Output of a DFT surrogate for materials that may not exist (not first-principles results).

When an Y3Si5 contact on InAs (100) is calculated with ML-DFT (r2SCAN), the interfacial energy σ is 0.01 J/m2.
When the point defect P_S in tetragonal SrS3 (space group No. 113) is calculated with ML-DD-RSH-CAM (remark: further charges may be stable), the transition level ε(+1/0) measured from the VBM is 0.78 eV.
When monoclinic PrTi9Al3Co10Pt3 (space group No. 5) is calculated with ML-DFT (r2SCAN), the intrinsic resistivity at 300 K is 91 uOhm cm.
When trigonal GaAlSe3 (space group No. 164) is calculated with ML-r²SCAN+rVV10 (remark: without LO-TO splitting), the highest optical phonon frequency at Γ is 380 1/cm.
When Ti3Cu4 on AlSb(001) is calculated with ML-DFT (r2SCAN), the interfacial energy σ is 0.32 J/m2.
We ran ML-r²SCAN+U on CrHfSbO6 (space group P21/c) and found that its CBM effective mass is 1.28 m₀.
We ran ML-r²SCAN with HSE06's shift on amorphous bismuth-silver-tellurium (21 at.% Bi, 19 at.% Ag and 60 at.% Te) (remark: a learned potential made the glass; this method failed a lab check) and found that its predicted optical band gap Eg from the Tauc plot is 0.62 eV.
When orthorhombic Zr4TeN2 (space group No. 63) is calculated with ML-DFT (r2SCAN), the bulk modulus B0 is 163 GPa.
We ran ML-hybrid DFT (HSE06) on monoclinic Li3MnAl2NbO7 (space group No. 7) and found that its predicted bandgap is 2.16 eV.
We ran ML-hybrid DFT (HSE06) on Ca2YMg2ScNb2O12 (space group Pc) and found that its predicted bandgap is 5.21 eV.
We ran ML-DFT (r2SCAN) on TiC12 (space group Fm-3m) (remark: without LO-TO splitting) and found that its highest optical phonon frequency at Γ is 1413 1/cm.
We ran ML-r²SCAN on a learned potential's paths on Sn_i migration in monoclinic SnLa2B10O19 (space group No. 5) (ion charge: 2, path: the easiest) and found that its barrier height for migration is 0.94 eV.
When MgCoCrO4 (space group Imma) is calculated with ML-r²SCAN+U (remark: without LO-TO splitting), the highest optical phonon frequency at Γ is 688 1/cm.
When Cu3Au(111) on SrHfO3(001) (orthorhombic perovskite structure) is calculated with ML-r²SCAN+rVV10 with HSE06 band edges, the n-type SBH is 2.31 eV.
When cubic BaBiF7 (space group No. 205) is calculated with ML-DFT (r2SCAN), the CBM effective mass is 0.93 m₀.
When triclinic MgC20N2F28 (space group No. 2) is calculated with ML-r²SCAN+rVV10, the bulk modulus B0 is 13.7 GPa.
When monoclinic AgZnInTe3 (space group No. 8) is calculated with ML-r²SCAN+rVV10, the isotopically pure average lattice thermal conductivity at 300 K (r2SCAN, BTE) is 2.41 W/(m K).
We ran ML-r²SCAN+rVV10 on amorphous Al-Si-Hf-O (cation ratio Al:Si:Hf = 56:23:21) (remark: a learned potential made the glass) and found that its formation energy relative to the pure elements is -3.26 eV/atom.
We ran ML-DFT (r2SCAN) on hexagonal Sc5Re6Sn3Pt3 (space group No. 193) and found that its bulk modulus B0 is 183 GPa.
We ran ML-HSE06 + spin-orbit coupling on Al0.625Ga0.375As/MgS0.8125Se0.1875 on GaAs(001) (remark: this method failed a lab check) and found that its VBM of Al0.625Ga0.375As relative to MgS0.8125Se0.1875 is 2.14 eV.
We ran ML-DFT (r2SCAN) on Si3W18N19 (space group P-3m1) and found that its shear modulus G is 219 GPa.
When tetragonal Mg14CoMnO16 (space group No. 123) is calculated with ML-PBEsol+U (remark: without LO-TO splitting), the highest optical phonon frequency at Γ is 616 1/cm.
When tetragonal Ba2InO3F (110) (space group No. 129) is calculated with ML-DFT (r2SCAN), the IP is 4.57 eV.
We ran ML-r²SCAN+rVV10 with HSE06 band edges on the cubic TiPtSn (110)/rhombohedral LiRhO2 (10-14) interface and found that its VBM of TiPtSn relative to LiRhO2 is 1.22 eV.
When the (001) surface of Na2PtRhV4Ge2 (space group I4/mmm) is calculated with ML-DFT (PBEsol), the workfunction is 2.33 eV.
When Fe2AsO4 (space group C2/m) is calculated with ML-DFT (r2SCAN), the predicted bandgap is 0.00 eV.
When amorphous gallium-tellurium (6 at.% Ga and 94 at.% Te) is calculated with ML-r²SCAN+rVV10 (remark: a learned potential made the glass), the density ρ is 5.68 g/cc.
We ran ML-DFT (r2SCAN) on hexagonal Ra3ZnSb2O9 (space group No. 194) and found that its hole effective mass is 2.63 m₀.
We ran ML-r²SCAN with HSE06 band edges on O on S's site in YCuS2 (space group Pnma) (in the growth that favours it most) (remark: further charges may be stable) and found that its defect formation energy with EF halfway between the VBM and CBM is 1.14 eV.
When monoclinic LaNdRhIrO6 (space group No. 4) is calculated with ML-r²SCAN+U, the bulk modulus B0 is 197 GPa.
We ran ML-r²SCAN+rVV10 with HSE06 band edges on the rhombohedral MgCN2 (01-12)/cubic Ge (110) interface, fit 2 and found that its VBM of MgCN2 relative to Ge is -2.68 eV.
We ran ML-r²SCAN+U+rVV10 on tetragonal FeSeF7 (space group No. 123) and found that its shear modulus G is 23.3 GPa.